Within ML-r2SCAN+rVV10, amorphous Ge21Si10S35Te34 (remark: a learned potential made the glass) is found to have a density (d) of 3.90 g/cm³. Within ML-DFT-r2SCAN, amorphous cobalt-molybdenum-iron alloy (60 at.% Co, 34 at.% Mo and 6 at.% Fe) (remark: a learned potential made the glass) is found to have a density (d) of 9.46 g/cm³. Within ML-r2SCAN+rVV10, a-Hf19.5Si8.3Ba8.3O63.9 (remark: a learned potential made the glass) is found to have a density (d) of 6.65 g/cm³. Within ML-r2SCAN+rVV10, amorphous Ge49As19Se26Te6 (remark: a learned potential made the glass) is found to have a density (d) of 4.97 g/cm³. amorphous tantalum-lanthanum-tellurium (75 at.% Ta, 14 at.% La and 11 at.% Te) was studied in ML-DFT-r2SCAN (remark: a learned potential made the glass), where its density (d) equals 12.81 g/cm³. Within ML-r2SCAN+rVV10, amorphous Nb70Y24Ir6 oxide (remark: a learned potential made the glass) is found to have a density (d) of 4.94 g/cm³. amorphous Ti79La9Ga8Hf4 oxide was studied in ML-r2SCAN+rVV10 (remark: a learned potential made the glass), where its density (d) equals 4.56 g/cm³. Within ML-r2SCAN+rVV10, amorphous In36Al25Sn22Si17 oxide (remark: a learned potential made the glass) is found to have a density (d) of 5.24 g/cm³. Within ML-DFT-r2SCAN, amorphous Fe73Ta17Co7Si3 (remark: a learned potential made the glass) is found to have a density (d) of 9.91 g/cm³. Within ML-r2SCAN+rVV10, a-Si23.6Te7.3Al5.5O50.9N12.7 (remark: a learned potential made the glass) is found to have a density (d) of 3.24 g/cm³. amorphous Hf50Y50 oxynitride with 20% N was studied in ML-r2SCAN+rVV10 (remark: a learned potential made the glass), where its density (d) equals 7.40 g/cm³. amorphous titanium-gallium-selenium (22 at.% Ti, 22 at.% Ga and 56 at.% Se) was studied in ML-r2SCAN+rVV10 (remark: a learned potential made the glass), where its density (d) equals 4.63 g/cm³. amorphous germanium-antimony-tellurium (33 at.% Ge, 6 at.% Sb and 61 at.% Te) was studied in ML-r2SCAN+rVV10 (remark: a learned potential made the glass), where its density (d) equals 5.55 g/cm³. Within ML-r2SCAN+rVV10, a-W18.9Hf8.1O73 (remark: a learned potential made the glass) is found to have a density (d) of 6.09 g/cm³. Within ML-r2SCAN+rVV10, amorphous Al-Ta-La-Zr-O (cation ratio Al:Ta:La:Zr = 33:32:25:10) (remark: a learned potential made the glass) is found to have a density (d) of 6.14 g/cm³. a-Al10.3In9.9Sn10.3Zn9.1O60.2 was studied in ML-r2SCAN+rVV10 (remark: a learned potential made the glass), where its density (d) equals 5.71 g/cm³. Within ML-r2SCAN+rVV10, a-Mg33.6Al13.1O53.3 (remark: a learned potential made the glass) is found to have a density (d) of 2.98 g/cm³. amorphous aluminum-zirconium alloy (79 at.% Al and 21 at.% Zr) was studied in ML-DFT-r2SCAN (remark: a learned potential made the glass), where its density (d) equals 4.16 g/cm³. Within ML-r2SCAN+rVV10, amorphous Si45B38Zr9Sr8 oxide (remark: a learned potential made the glass) is found to have a density (d) of 2.62 g/cm³. a-Si19.5Al12.3Y6.5O50.6N11.1 was studied in ML-r2SCAN+rVV10 (remark: a learned potential made the glass), where its density (d) equals 3.24 g/cm³. a-(Ge0.95Hf0.05)O2 was studied in ML-r2SCAN+rVV10 (remark: a learned potential made the glass), where its density (d) equals 3.84 g/cm³. amorphous Si96Fe4 oxynitride with 18% N was studied in ML-r2SCAN+rVV10 (remark: a learned potential made the glass), where its density (d) equals 2.48 g/cm³. Within ML-r2SCAN+rVV10, amorphous Mg94Hf6 oxide (remark: a learned potential made the glass) is found to have a density (d) of 3.53 g/cm³. Within ML-r2SCAN+rVV10, a-Zr23.3Sc12O64.7 (remark: a learned potential made the glass) is found to have a density (d) of 5.02 g/cm³.